| Crystal | Space group | Method | in-plane (ab) hole effective mass [m_0] |
|---|---|---|---|
| Ra3HfCO7 | I4/mmm, #139 | ML-r2SCAN meta-GGA | 2.0 |
| K2(SH)Cl | P4/nmm, #129 | ML-r2SCAN+rVV10 | 2.9 |
| Er4Ge2Te7S3 | I41/amd, #141 | ML-r2SCAN meta-GGA | 0.5 |
| CaMg2MnSn2O9 | P-3m1, #164 | ML-r2SCAN+U | 4 |
| CaAl2SnO6 | R-3, #148 | ML-r2SCAN meta-GGA | 4 |
| K7O2Br3 | R3, #146 | ML-r2SCAN meta-GGA | 7 |
| ScOCl | R-3m, #166 | ML-r2SCAN+rVV10 | 2.0 |
| KNaPuCl6 | P-31c | ML-r2SCAN+rVV10 | 15 |
| Cs2AsOF5 | I4mm | ML-r2SCAN meta-GGA | 8 |
| K3TiIn3O8 | R-3m, #166 | ML-r2SCAN meta-GGA | 1.6 |
| Ba3SrSb2O9 | P-3m1, #164 | ML-r2SCAN meta-GGA | 2.3 |
| LiVI3 | P63/mmc, #194 | ML-r2SCAN+U+rVV10 | 5 |
| Zr2TiO6 | I41/amd, #141 | ML-r2SCAN meta-GGA | 2.2 |
| BeTlCdCl5 | P-42c, #112 | ML-r2SCAN+rVV10 | 2.0 |
| PtN2Te2 | P6322, #182 | ML-r2SCAN+rVV10 | 1.0 |
| CuMnF6 | P-31c, #163 | ML-r2SCAN+U | 5 |
| MnHfBr6 | P-31c | ML-r2SCAN+U+rVV10 | 7 |
| As2O2Se2S | R-3m | ML-r2SCAN+rVV10 | 0.8 |
| Cs8Ta2Sn4Au9 | R3m | ML-r2SCAN meta-GGA | 2.6 |
| Zn2NBr | I-42d, #122 | ML-r2SCAN meta-GGA | 1.7 |
| KTmO2 | R-3m | ML-r2SCAN meta-GGA | 1.5 |
| HoSbO4 | I41/amd | ML-r2SCAN meta-GGA | 4 |
| NH4InBr4 | I41/a, #88 | ML-r2SCAN+rVV10 | 7 |
| Zn3SiAs2S2 | P-4m2 | ML-r2SCAN+rVV10 | 0.4 |
| Mg2ZnAs2S8 | P-3m1 | ML-r2SCAN meta-GGA | 1.0 |
| HfMg4Si2Bi2As4Rh2 | I-42d, #122 | ML-r2SCAN meta-GGA | 0.5 |
| RbZn4As3 | P4/mmm | ML-r2SCAN meta-GGA | 0.4 |
| NaCdAlF6 | P-31c, #163 | ML-r2SCAN meta-GGA | 17 |
| Na2CuPdF6 | I4/mmm, #139 | ML-r2SCAN meta-GGA | 3 |
| SrZrSi3O9 | P-6c2, #188 | ML-r2SCAN meta-GGA | 10 |
| Ba3Y4O9 | R-3, #148 | ML-r2SCAN+rVV10 | 3 |
| MnGa2TiO6 | R3, #146 | ML-r2SCAN+U | 6 |